Machine-learning estimates, not calculations

diamond cubic Si (Fd-3m), vacancy of Si next to interstitial Co by ML-estimated HSE06 -> binding energy (p-type limit, E_F = E_v, > 0 is attractive) 0.91 eV
AlN, bromine–titanium complex (Br(N)–Ti(Al)) by ML-predicted HSE06 -> binding energy (Br(N)⁰ + Ti(Al)⁻ -> (Br(N)-Ti(Al))⁻, > 0 is attractive) 1.03 eV
BN (F-43m), indium–titanium complex (In(B)–Ti(B)) by ML-estimated HSE06 -> binding energy (In(B)⁰ + Ti(B)⁺ -> (In(B)-Ti(B))⁺, > 0 is attractive) 0.09 eV
bulk 2H-MoS2, chlorine interstitial migration, singly positive by ML-r2SCAN -> migration barrier 0.73 eV
diamond-cubic C, diffusion of the Cu(C)-V(C) complex, singly negative by ML-predicted r2SCAN -> migration barrier 8.24 eV
rutile SnO2 (P42/mnm), B on Sn's site next to Sr on Sn's site by surrogate HSE06 (remark: shallow levels aren't counted) -> triple acceptor level (3-/2-) above E_v 2.17 eV
monoclinic HfO2 (P21/c), yttrium–cobalt complex (Y(Hf)–Co(i)) by ML-HSE06 (remark: shallow levels aren't counted) -> donor level (0/+) above E_v 3.03 eV
cubic In2O3, tellurium–nickel complex (Te(O)–Ni(i)) by estimated HSE06 (remark: shallow levels aren't counted) -> double donor level (+/2+) above E_v 2.12 eV